Rough figures, taken from calculations and perturbed at random.

Modelling vacancy-mediated B diffusion on the In sublattice in bixbyite In2O3 (charge state -3) with approximate HSE06, one finds that the energy of the highest saddle point for an impurity jump is about 2.1 eV.
The value we adopt for the approximate HSE06 energy of the highest saddle point for an impurity jump of vacancy-mediated Be diffusion on the Ga sublattice in zinc-blende GaP (charge state -4) (remark: The guest and the vacancy have formal charges of one sign, so they may repel, and be kept together only by the definition) is about 1.49 eV.
If approximate r2SCAN is used for vacancy-mediated Sn diffusion on the Zr sublattice in rock-salt ZrN, the resulting energy of the highest saddle point for an impurity jump is about 2.01 eV.
For the energy of the highest saddle point for an impurity jump for vacancy-mediated Ru diffusion on the Co sublattice in fluorite-type CoSi2, the approximate r2SCAN value is about 2.23 eV.
The value we adopt for the approximate r2SCAN energy of the highest saddle point for an impurity jump of vacancy-mediated Ru diffusion on the Mo sublattice in bcc Mo is 0.71 eV.
Our approximate r2SCAN estimate of the energy of the highest saddle point for an impurity jump for vacancy-mediated Se diffusion on the Si sublattice in diamond-cubic Si (charge state 0, unpaired electrons: 2) (remark: If the spin changes on the way, to 0 unpaired electrons, the barrier in r2SCAN could be as low as 2.00 eV; If the spin changes on the way, to 0 unpaired electrons, the barrier in HSE06 could be as low as 2.01 eV) is about 1.02 eV.
